Machine-learning estimates, not calculations

anatase TiO2, Ga on O's site next to interstitial Li | ML-estimated HSE06 | binding energy of the pair in charge state +4 -0.04 eV
Al2O3, Mo_int with charge +1, corundum | surrogate r2SCAN | energy barrier for diffusion (excluding formation) 3.03 eV
polar orthorhombic HfO2, As_Hf-V_O complex | ML-predicted HSE06 | binding energy associated with As_Hf(-3) + v_O(0) → As_Hf–v_O(-3) 1.77 eV
monoclinic ZrO2, complex of substitutional C on the O site and the Cr interstitial at nearest-neighbour separation | ML-HSE06 | binding energy (positive if they attract) (C_O(+6) + Cr_i(+2) → C_O–Cr_i(+8)) -1.45 eV
zinc-blende InP, single La atom replacing In next to the Te-on-P substitution | estimated HSE06 | binding energy with the Fermi level at the valence band's top -0.01 eV
tetragonal SrTiO3, nearest-neighbour configuration of the Li_Ti substitutional defect and Ta on the Ti sublattice | ML-HSE06 (remark: shallow levels aren't counted) | position of the 0/-2 level above the VBM 1.04 eV
diamond cubic Si in Fd-3m, O on the Si site beside an In atom occupying a Si site | ML-predicted HSE06 | equilibrium binding energy at mid-gap 1.89 eV
zinc-blende BAs, Cu substituting for B and Sc substituting for B on neighbouring sites | ML-HSE06 | neutral binding energy 0.31 eV
wurtzite BeO in P63mc, B_Be substitution paired with a nitrogen interstitial | estimated HSE06 | binding energy of the 0 complex 2.13 eV
GaSb, Zr(Ga) diffusing via V(Ga) in charge state 0, zinc-blende | ML-estimated r2SCAN | migration barrier 1.8 eV
diamond-cubic Ge, one P atom in place of a host Ge atom and one K atom in an interstitial position side by side | estimated HSE06 | binding energy at E_F = the valence band's top -0.29 eV
β-Ga2O3, +3 state of I_O with a neighbouring V_O | ML-predicted r2SCAN | migration barrier 2.54 eV
wurtzite GaN, nearest-neighbour pair of Zn at a site normally held by Ga and Hf at a site normally held by Ga | estimated HSE06 | binding energy (positive if they attract) (Hf_Ga(+1) + Zn_Ga(-1) → Hf_Ga–Zn_Ga(0)) 0.57 eV
cubic CaF2, complex of boron on the calcium site and a Ni_i interstitial | ML-estimated HSE06 (remark: shallow levels aren't counted) | +2/+1 level relative to the VBM 4.35 eV
β-Si3N4, Hf in place of one Si atom paired with Se replacing a N atom | ML-HSE06 (remark: shallow levels aren't counted) | -1/-2 charge-state transition energy above the VBM 5.44 eV
bixbyite In2O3, S on the O sublattice and interstitial Li on neighbouring sites | ML-HSE06 (remark: shallow levels aren't counted) | charge transition level (+5/+3) below the conduction band minimum 2.07 eV
wurtzite ZnO, nearest-neighbor pair of a V_Zn vacancy and Cd in place of one Zn atom | surrogate HSE06 | complex binding energy for total charge +2 0.28 eV
α-quartz SiO2, Sr on the Si site beside Hf substituting for Si | ML-HSE06 | complex binding energy, Hf_Si(0) + Sr_Si(+1) → Hf_Si–Sr_Si(+1) 0.82 eV
zinc-blende AlAs in F-43m, As vacancy next to Ca at a site normally held by Al | ML-HSE06 (remark: shallow levels aren't counted) | energy of the 0/-1 transition below the conduction band bottom 0.46 eV
fluorite CeO2, Sb_Ce substitution paired with a Sc atom occupying a Ce site | estimated HSE06 | pair binding energy at total charge 0 0.38 eV
zinc-blende GaAs, As on Ga's site next to interstitial Fe | estimated HSE06 | association energy for As_Ga(+1) + Fe_i(0) → As_Ga–Fe_i(+1) 0.38 eV
Hf0.5Zr0.5O2 in hafnia's polar orthorhombic form, with Hf and Zr in alternate (001) planes, Re on Hf's site next to Si on Hf's site | surrogate HSE06 | complex binding energy for total charge -5 -0.54 eV
3C-SiC, N atom at an interstitial site in the -1 charge state | surrogate r2SCAN | migration barrier 2.1 eV
zinc-blende SiGe in F-43m, S on Si's site next to interstitial F, an ordered alloy | ML-predicted HSE06 | binding energy (positive if they attract) (S_Si(0) + F_i(-1) → S_Si–F_i(-1)) 0.5 eV
hexagonal La2O3 in P-3m1, C substituting for La in the first coordination shell of one N atom in place of a host O atom | ML-estimated HSE06 | charge-neutral pair binding energy 3.61 eV
zinc-blende ZnS, Be on Zn's site next to Ni on Zn's site | ML-estimated HSE06 | complex binding energy for total charge 0 0.11 eV
C in Fd-3m, Cl atom at an interstitial site next to an extra, interstitial O atom | ML-HSE06 | binding energy (positive if they attract) (between neutral defects) 2.21 eV
wurtzite AlN, Mn-on-Al substitution next to the V_N defect | ML-HSE06 (remark: shallow levels aren't counted) | transition level above valence band (+3/+2) 0.49 eV
InGaZnO4 in P2/m, Ag on Zn's site next to Ga on Zn's site, an ordered alloy | surrogate HSE06 | fixed-charge binding energy (q = 0) 0.45 eV
rutile SnO2 in P42/mnm, Te_O substitutional defect with Be occupying one Sn site as its nearest neighbour | ML-predicted HSE06 | neutral binding energy 3.58 eV
cubic Y2O3 in Ia-3, Ga on Y's site next to Hf on Y's site | surrogate HSE06 (remark: shallow levels aren't counted) | thermodynamic charge transition level (-1/-2) from the valence band 5.5 eV
CdTe in F-43m, interstitial tin diffusion, zinc-blende, charge +4 | surrogate HSE06 | hopping barrier for long-range diffusion 1.3 eV